Crystal, Symmetry, System, Functional, Remark, Result
R-3m RbDyS2(10-14) on P63/mmc MoTe2(0001), -, -, ML-r2SCAN+rVV10 with HSE06 band edges, 4f levels left out, valence band offset (RbDyS2 relative to MoTe2) -0.26 eV
MgGeAsP, "I2_12_12_1, #24", V_{Ge}, ML-r2SCAN+rVV10 with HSE06 band edges, further charges may be stable, (+1/0) defect level above the top of the valence band 0.33 eV
amorphous aluminum silicon phosphorus oxide (Al0.43Si0.43P0.14O1.855), -, -, ML-r2SCAN+rVV10, a learned potential made the glass, energy of formation from the elements -2.95 eV atom⁻¹
Gd2Ho6SO11, "I-42m, #121", -, ML-r2SCAN+D4, -, formation energy -3.79 eV atom⁻¹
amorphous Ta0.6Y0.4O2.1 on Si, -, -, ML-r2SCAN with hybrid band edges, a learned potential made the glass; this method failed a lab check, conduction band discontinuity (Ta0.6Y0.4O2.1 relative to Si) 1.02 eV
Ru2BSn, "Fm-3m, #225", -, ML-r²SCAN, -, formation energy -0.12 eV atom⁻¹
Sr2NBr, "R-3m, #166", "(0001) facet, from the bulk band edges", ML-r²SCAN, -, ionisation energy 5.39 eV
interface between Au(001) and CaO(001) (rock salt structure), -, -, ML-r2SCAN+rVV10, this method failed a lab check, ideal work of separation (W_sep) 0.87 J/m²
LaRhGa2Al4, "P4/mmm, #123", (111) facet, ML-RPBE, -, adsorption energy of CO calculated with the RPBE functional -0.82 eV
AlAs(001) with a VH2 overlayer, -, -, ML-r2SCAN with HSE06 band edges, this method failed a lab check, Schottky barrier to the conduction band 0.74 eV
CrMo4O15, "Cm, #8", -, ML-r²SCAN, -, "average lattice thermal conductivity κL at 300 K without isotope scattering (Boltzmann transport equation, r2SCAN) 2.50 W m⁻¹ K⁻¹"
film of LiBr(110) (Fm-3m) on BaSrTi2O6(110) (I4mm) [perovskite (100)], -, -, ML-r2SCAN+rVV10, this method failed a lab check, separation work 0.85 J/m²
a-Al2O3 with a Pt3Lu metal gate, -, -, ML-r²SCAN, a learned potential made the glass, ideal work of separation with unrelaxed surfaces 1.81 J/m²
AgAl on amorphous Al2O3, -, -, ML-r²SCAN, a learned potential made the glass; this method failed a lab check, effective work function (EWF) 3.75 eV
Ge24W7Sb, "Fmmm, #69", -, ML-r²SCAN, -, formation energy 0.15 eV atom⁻¹
"ZnSiO3(100) (C2/c)/GaAs(111)A (F-43m) heterointerface, coincidence cell 2", -, -, ML-r2SCAN+rVV10 with HSE06 band edges, -, valence band offset (ZnSiO3 relative to GaAs) -3.46 eV
1L-GeS in contact with NbN(100), -, -, ML-r2SCAN+rVV10 with HSE06 band edges, this method failed a lab check, Schottky barrier to the conduction band 0.57 eV
Ba2Cu(VO4)2, "C2/m, #12", -, ML-r2SCAN and HSE06, -, high-frequency dielectric constant 3.48
Ta5W, "Cmmm, #65", -, ML-r²SCAN, -, shear modulus 69 GPa
Rb2KTaSe4, "I-42m, #121", (103) facet, ML-r2SCAN+rVV10, -, ionisation energy 4.34 eV
LaMgAgGe2, "I-4m2, #119", (001) facet, ML-r²SCAN, -, vacuum work function 3.41 eV
Li2ScInO4, "I-4m2, #119", -, ML-r²SCAN, -, bulk modulus B 127 GPa
CaNi3Sn12GePd8, P-3m1, -, ML-r²SCAN, -, formation energy -0.38 eV atom⁻¹
YNb4N5, "R-3m, #166", "neutral V_{N}, N-rich", ML-r²SCAN, -, energy of formation 2.14 eV
amorphous Si26Y12.8O41N20.2, -, -, ML-HSE, a learned potential made the glass, estimated band gap (tail states included) 4.53 eV
C16H16CuN2O10, "P-1, #2", -, ML-r2SCAN+rVV10, -, formation energy -0.49 eV atom⁻¹
KMnSb, F-43m, "C on Sb's site, in the growth that favours it most", ML-r2SCAN with HSE06 band edges, further charges may be stable, defect formation enthalpy with the Fermi energy at midgap 3.56 eV
Al3CaO3, P21/m, (011) surface, ML-r²SCAN, -, vacuum work function 3.47 eV
RbNaOs2O8, "C2/m, #12", -, ML-r²SCAN, -, me* 8.4 m_e
"HoAs(100) (Fm-3m) on CaH2(001) (Pnma), coincidence cell 3", -, -, ML-r2SCAN+rVV10 with HSE06 band edges, this method failed a lab check; 4f levels left out, Schottky barrier to the conduction band 1.58 eV
film of YGe3(001) (Cmcm) on As2Te3(001) (C2/m), -, -, ML-r2SCAN+rVV10, this method failed a lab check, separation work 0.92 J/m²
BiSbO4, "I4_1md, #109", -, ML-r²SCAN, -, "average lattice thermal conductivity κL at 300 K without isotope scattering (Boltzmann transport equation, r2SCAN) 5.0 W m⁻¹ K⁻¹"